Surrogate-model predictions

wurtzite ZnO (space group P63mc), nearest-neighbour configuration of a single Zn vacancy and an interstitial Cl atom
functional: ML-predicted HSE06
remark: shallow levels aren't counted
ε(0/-1) referenced to the valence band edge: 0.88 eV

baddeleyite-type HfO2, 1NN complex of an interstitial Cu atom with a single P atom replacing O
functional: ML-estimated HSE06
binding energy of the complex formed via P_O(-1) + Cu_i(+2) → P_O–Cu_i(+1): 1.31 eV

rutile GeO2, Ni on Ge's site next to Ti on Ge's site
functional: ML-predicted HSE06
binding energy (Fermi level at the conduction band's bottom): 0.11 eV

rutile titanium dioxide, interstitial vanadium diffusion, +3 charge state
functional: ML-estimated r2SCAN
migration barrier: 1.13 eV

α-quartz SiO2 (space group P3221), single Si atom replacing O paired with the C_O substitutional defect at nearest-neighbour distance
functional: ML-predicted HSE06
remark: shallow levels aren't counted
transition level above valence band (+2/+1): 2.43 eV

ZB GaAs, 1NN complex of Cu substituting for Ga with Li on the Ga sublattice
functional: ML-estimated HSE06
remark: shallow levels aren't counted
energy of the -3/-4 transition above the valence band top: 1.3 eV

Ge (space group Fd-3m), Ag migration by the vacancy mechanism, diamond-cubic, on Ge's site, paired with a vacancy of Ge, charge +1
functional: ML-estimated r2SCAN
rate-limiting migration barrier: 0.85 eV

InGaZnO4 (space group P2/m), 1NN complex of Ca occupying one Zn site with the Cd_Ga substitutional defect, an ordered alloy
functional: ML-HSE06
remark: shallow levels aren't counted
transition level below conduction band (+1/0): 2.8 eV